Q: What does ML-r2SCAN give for ScZr2IrPt2Si3 (Amm2)?
A: The C11 is 281 GPa.